# Properties predicted by machine learning for known or invented materials

[ML-HSE06 with spin–orbit coupling] GaAs0.5625P0.4375/Al0.0625Ga0.9375P0.6875Sb0.3125 on GaAs(001) (remark: this method failed a lab check): conduction band offset Ec(second layer) − Ec(first layer) = 0.07 eV
[ML-HSE06 with spin–orbit coupling] In₀.₆₂₅Al₀.₃₇₅As/AlAs₀.₅₆₂₅Sb₀.₄₃₇₅ interface, strained to GaSb (110) (remark: this method failed a lab check): conduction band offset Ec(second layer) − Ec(first layer) = 0.77 eV
[ML-HSE06 with spin–orbit coupling] In₀.₈₇₅Ga₀.₁₂₅As₀.₄₃₇₅P₀.₅₆₂₅/In₀.₄₃₇₅Ga₀.₅₆₂₅As interface, strained to InP (110) (remark: this method failed a lab check): conduction band offset Ec(second layer) − Ec(first layer) = -0.15 eV
[ML-HSE06 with spin–orbit coupling] Si₀.₇₁₈₇₅Ge₀.₂₈₁₂₅/Si₀.₇₅Ge₀.₂₅ interface, strained to Si₀.₂₅Ge₀.₇₅ (001) (remark: this method failed a lab check): conduction band offset Ec(second layer) − Ec(first layer) = -0.03 eV
[ML-HSE06 with spin–orbit coupling] Ge/Si₀.₉₆₈₇₅Ge₀.₀₃₁₂₅ interface, strained to Si₀.₅Ge₀.₅ (110) (remark: this method failed a lab check): conduction band offset Ec(second layer) − Ec(first layer) = -0.38 eV
[ML-HSE06 with spin–orbit coupling] Al₀.₂₅Ga₀.₇₅As₀.₅P₀.₅/Si interface, strained to GaAs (110) (remark: this method failed a lab check): conduction band offset Ec(second layer) − Ec(first layer) = -0.63 eV
[ML-HSE06 with spin–orbit coupling] Si0.15625Ge0.84375/Si0.34375Ge0.65625 on Si0.8125Ge0.1875(001) (remark: this method failed a lab check): conduction band offset Ec(second layer) − Ec(first layer) = -0.08 eV
[ML-HSE06 with spin–orbit coupling] In₀.₈₁₂₅Al₀.₁₈₇₅P/In₀.₅Ga₀.₅As interface, strained to ZnSe₀.₃₇₅Te₀.₆₂₅ (110) (remark: this method failed a lab check): conduction band offset Ec(second layer) − Ec(first layer) = -0.47 eV
[ML-HSE06 with spin–orbit coupling] In₀.₄₃₇₅Ga₀.₅₆₂₅As₀.₆₂₅P₀.₃₇₅/In₀.₁₈₇₅Al₀.₈₁₂₅P interface, strained to GaAs (001) (remark: this method failed a lab check): conduction band offset Ec(second layer) − Ec(first layer) = 0.02 eV
[ML-HSE06 with spin–orbit coupling] Si0.9375Sn0.0625/Si0.125Ge0.84375Sn0.03125 on Si(001) (remark: this method failed a lab check): conduction band offset Ec(second layer) − Ec(first layer) = 0.32 eV
[ML-HSE06 with spin–orbit coupling] In₀.₁₈₇₅Al₀.₁₂₅Ga₀.₆₈₇₅As/In₀.₁₂₅Ga₀.₈₇₅As₀.₇₅Sb₀.₂₅ interface, strained to GaAs (001) (remark: this method failed a lab check): conduction band offset Ec(second layer) − Ec(first layer) = -0.01 eV
[ML-HSE06 with spin–orbit coupling] In0.5625Al0.4375As/GaAs0.5625Sb0.4375 on In0.625Al0.375As(001) (remark: this method failed a lab check): conduction band offset Ec(second layer) − Ec(first layer) = -0.04 eV
[ML-HSE06 with spin–orbit coupling] Si0.875Sn0.125/Si0.34375Ge0.65625 on Si0.65625Ge0.34375(001) (remark: this method failed a lab check): conduction band offset Ec(second layer) − Ec(first layer) = 0.26 eV
[ML-HSE06 with spin–orbit coupling] In₀.₉₃₇₅Ga₀.₀₆₂₅As/GaAs₀.₉₃₇₅Sb₀.₀₆₂₅ interface, strained to Si₀.₅Ge₀.₅ (001) (remark: this method failed a lab check): conduction band offset Ec(second layer) − Ec(first layer) = 0.55 eV
[ML-HSE06 with spin–orbit coupling] In₀.₈₇₅Ga₀.₁₂₅As₀.₂₅P₀.₇₅/Al₀.₇₅Ga₀.₂₅As₀.₃₁₂₅Sb₀.₆₈₇₅ interface, strained to InP (001) (remark: this method failed a lab check): conduction band offset Ec(second layer) − Ec(first layer) = 0.77 eV
[ML-HSE06 with spin–orbit coupling] Hg0.5625Zn0.4375S/Al0.125Ga0.875As on GaAs(110) (remark: this method failed a lab check): conduction band offset Ec(second layer) − Ec(first layer) = 0.92 eV
[ML-HSE06 with spin–orbit coupling] GaAs/AlAs₀.₉₃₇₅P₀.₀₆₂₅ interface, strained to GaAs₀.₈₇₅P₀.₁₂₅ (001) (remark: this method failed a lab check): conduction band offset Ec(second layer) − Ec(first layer) = -0.01 eV
[ML-HSE06 with spin–orbit coupling] In₀.₆₈₇₅Ga₀.₃₁₂₅As/In₀.₁₈₇₅Al₀.₅Ga₀.₃₁₂₅As interface, strained to InP (001) (remark: this method failed a lab check): conduction band offset Ec(second layer) − Ec(first layer) = 0.70 eV
[ML-HSE06 with spin–orbit coupling] In0.5625Al0.4375As0.4375P0.5625/Ge on GaAs(110) (remark: this method failed a lab check): conduction band offset Ec(second layer) − Ec(first layer) = -0.14 eV
[ML-HSE06 with spin–orbit coupling] AlP₀.₉₃₇₅Sb₀.₀₆₂₅/GaAs₀.₁₂₅P₀.₈₇₅ interface, strained to AlP (001) (remark: this method failed a lab check): conduction band offset Ec(second layer) − Ec(first layer) = 0.61 eV
[ML-HSE06 with spin–orbit coupling] In₀.₆₈₇₅Ga₀.₃₁₂₅As/Cd₀.₁₂₅Mg₀.₈₇₅Se₀.₄₃₇₅Te₀.₅₆₂₅ interface, strained to InP (001) (remark: this method failed a lab check): conduction band offset Ec(second layer) − Ec(first layer) = 1.25 eV
[ML-HSE06 with spin–orbit coupling] AlSb/AlP₀.₁₂₅Sb₀.₈₇₅ interface, strained to InAs (110) (remark: this method failed a lab check): conduction band offset Ec(second layer) − Ec(first layer) = -0.03 eV
[ML-HSE06 with spin–orbit coupling] GaAs0.1875Sb0.8125/AlP on GaSb(001) (remark: this method failed a lab check): conduction band offset Ec(second layer) − Ec(first layer) = -0.26 eV
[ML-HSE06 with spin–orbit coupling] In0.6875Al0.3125As0.8125P0.1875/GaAs0.0625Sb0.9375 on InP0.5Sb0.5(110) (remark: this method failed a lab check): conduction band offset Ec(second layer) − Ec(first layer) = 0.47 eV
[ML-HSE06 with spin–orbit coupling] Si₀.₀₉₃₇₅Ge₀.₉₀₆₂₅/Si₀.₇₅Ge₀.₂₅ interface, strained to Si (001) (remark: this method failed a lab check): conduction band offset Ec(second layer) − Ec(first layer) = -0.27 eV
[ML-HSE06 with spin–orbit coupling] GaAs/Al₀.₅Ga₀.₅As₀.₅Sb₀.₅ interface, strained to AlAs₀.₉₃₇₅Sb₀.₀₆₂₅ (001) (remark: this method failed a lab check): conduction band offset Ec(second layer) − Ec(first layer) = 0.39 eV
[ML-HSE06 with spin–orbit coupling] GaAs/In₀.₁₂₅Ga₀.₈₇₅As₀.₈₁₂₅Sb₀.₁₈₇₅ interface, strained to InP (001) (remark: this method failed a lab check): conduction band offset Ec(second layer) − Ec(first layer) = -0.05 eV
[ML-HSE06 with spin–orbit coupling] GaSb/InAs₀.₈₁₂₅P₀.₁₈₇₅ interface, strained to In₀.₆₂₅Al₀.₃₇₅As (001) (remark: this method failed a lab check): conduction band offset Ec(second layer) − Ec(first layer) = -0.95 eV
[ML-HSE06 with spin–orbit coupling] AlAs₀.₅Sb₀.₅/InAs₀.₂₅P₀.₇₅ interface, strained to In₀.₈₇₅Al₀.₁₂₅As (001) (remark: this method failed a lab check): conduction band offset Ec(second layer) − Ec(first layer) = -0.73 eV
[ML-HSE06 with spin–orbit coupling] In₀.₅Ga₀.₅As/Hg₀.₄₃₇₅Zn₀.₅Mg₀.₀₆₂₅Se interface, strained to InP (001) (remark: this method failed a lab check): conduction band offset Ec(second layer) − Ec(first layer) = -0.16 eV
[ML-HSE06 with spin–orbit coupling] Hg₀.₅Zn₀.₅S₀.₀₆₂₅Se₀.₄₃₇₅Te₀.₅/ZnTe interface, strained to MgS₀.₅Te₀.₅ (110) (remark: this method failed a lab check): conduction band offset Ec(second layer) − Ec(first layer) = 1.42 eV
[ML-HSE06 with spin–orbit coupling] In₀.₈₁₂₅Al₀.₁₈₇₅As₀.₆₂₅P₀.₃₇₅/In₀.₅Ga₀.₅As₀.₇₅Sb₀.₂₅ interface, strained to In₀.₁₂₅Ga₀.₈₇₅Sb (001) (remark: this method failed a lab check): conduction band offset Ec(second layer) − Ec(first layer) = -0.24 eV